Surrogate-model predictions

crystal & method & remark & work of separation [J/m²] \\
\hline
Fm-3m ThSe(100) on Amm2 La4O4Se3(100) & ML-r2SCAN+rVV10 & this method failed a lab check: work of separation & 1.19 \\
La(001) on AlF3(01−12) (rhombohedral trifluoride structure) & ML-r2SCAN+rVV10 & this method failed a lab check: a work of adhesion's change between two substrates & 1.01 \\
P41212 SiO2(100) on Fm-3m Rb2O(110) & ML-r2SCAN+rVV10 & - & 3.62 \\
cubic Li2Te(110) grown on orthorhombic YAlO3(001) & ML-r2SCAN+rVV10 & - & 0.8 \\
orthorhombic Cu3Sn(001) grown on hexagonal PtSb(10-10) & ML-r2SCAN+rVV10 & - & 1.85 \\
Cu3Au-type NbIr3(110) grown on pyrochlore-type La2Zr2O7(110) & ML-r2SCAN+rVV10 & this method failed a lab check: work of separation & 1.69 \\
I41/amd Sn(101) on R3m NiS(11-20) & ML-r2SCAN+rVV10 & - & 1.15 \\
NaCl-type HoN(100) grown on tetragonal Sr4As2O(001) & ML-r2SCAN+rVV10 & - & 0.8 \\